Estimated by a model fitted to DFT

## SnS (100) (Pnma) with a Nb (100) (Im-3m) overlayer
estimated r2SCAN+rVV10 results
remark: this method failed a lab check: work of separation
interfacial work of separation: 2.7 J/m^2

## Ba4As2O (110) (I4/mmm) with a V6Si5 (110) (Ibam) overlayer
estimated r2SCAN+rVV10 results
remark: this method failed a lab check: work of separation
interfacial work of separation: 1.2 J/m^2

## Pm-3n Nb3Pt(110) on P-3m1 Ni2In3(01-11)
estimated r2SCAN+rVV10 results
interfacial work of separation: 3.2 J/m^2

## Nb3S4 (10-10) (P63/m) with an AcH2 (110) (Fm-3m) overlayer
estimated r2SCAN+rVV10 results
interfacial work of separation: 1.4 J/m^2

## ZrW2 (110) (Fd-3m) with a B13C2 (01-12) (R-3m) overlayer
estimated r2SCAN+rVV10 results
interfacial work of separation: 5 J/m^2

## SrSnO3 (010) (Pnma) with a BiOCl (001) (P4/nmm) overlayer
estimated r2SCAN+rVV10 results
interfacial work of separation: 0.6 J/m^2

## CdF2 (110) (Fm-3m) with a FeAs2 (001) (Pnnm) overlayer
estimated r2SCAN+rVV10 results
interfacial work of separation: 1.1 J/m^2

## Pm-3m FeCo(110) on Fm-3m LaH2(110)
estimated r2SCAN+rVV10 results
interfacial work of separation: 2.1 J/m^2

## I4/mcm Cr5B3(101) on I4/mmm Bi2O2Se(103)
estimated r2SCAN+rVV10 results
remark: this method failed a lab check: work of separation
interfacial work of separation: 2.5 J/m^2

## GeS (100) (Pnma) with a TaNi2 (112) (I4/mmm) overlayer
estimated r2SCAN+rVV10 results
remark: this method failed a lab check: work of separation
interfacial work of separation: 2.2 J/m^2

## Os (0001)–Nb2C (01−12) interface
estimated r2SCAN+rVV10 results
remark: this method has passed no lab check, and failed one on pairs that react
interfacial work of separation: 4.3 J/m^2

## BaSrTi2O6 (110) (I4mm) [perovskite (100)] with a ThTe (110) (Pm-3m) overlayer
estimated r2SCAN+rVV10 results
remark: this method failed a lab check: work of separation
interfacial work of separation: 1.8 J/m^2

## Sr (001)–TaB (111) interface
estimated r2SCAN+rVV10 results
remark: this method has passed no lab check, and failed one on pairs that react
interfacial work of separation: 1.8 J/m^2

## CoGa (110) (Pm-3m) with a Cu3Sn (100) (Pmmn) overlayer
estimated r2SCAN+rVV10 results
interfacial work of separation: 2.7 J/m^2

## CaSe (100) (Fm-3m) with a LiGa (110) (Fd-3m) overlayer
estimated r2SCAN+rVV10 results
remark: this method failed a lab check: work of separation
interfacial work of separation: 0.5 J/m^2

## Pm-3m VIr3(110) on Cmc21 SrBi2Ta2O9(100)
estimated r2SCAN+rVV10 results
remark: this method failed a lab check: work of separation
interfacial work of separation: 2.7 J/m^2